ML estimates for real and hypothetical materials.

crystal  symmetry  system  functional  remark  formation energy E_f of the defect with charge -1 for a Fermi level at the top of the valence band [eV]
PrBO3  Pnma  F on O's site, in the growth that favours it most  ML-r²SCAN with HSE06 band edges  further charges may be stable  6.69
Ag2GaInTe4  No. 82  phosphorus incorporated on the gallium sublattice, in the growth limit that most favours this defect  ML-r²SCAN+rVV10 with HSE06 band edges  further charges may be stable  2.67
O6Si2Sn  No. 15  nitrogen incorporated on the oxygen sublattice, in the growth limit that most favours this defect  ML-r²SCAN with HSE06 band edges  further charges may be stable  5.84
AsCuGeS  No. 160  hydrogen interstitial defect, in the growth limit that most favours this defect  ML-r²SCAN with HSE06 band edges  further charges may be stable  2.31
BCu2InS4  No. 121  fluorine incorporated on the sulfur sublattice, in the growth limit that most favours this defect  ML-r²SCAN with HSE06 band edges  further charges may be stable  2.96
zirconium disulfide (ZrS2)  No. 164  nitrogen incorporated on the sulfur sublattice, in the growth limit that most favours this defect  ML-r²SCAN+rVV10 with HSE06 band edges  further charges may be stable  2.06
SSeTi  No. 14  interstitial selenium, in the growth limit that most favours this defect  ML-r²SCAN+rVV10 with HSE06 band edges  further charges may be stable  2.89
AgAlTe4Zn2  No. 121  indium incorporated on the zinc sublattice, in the growth limit that most favours this defect  ML-r²SCAN+rVV10 with HSE06 band edges  further charges may be stable  2.85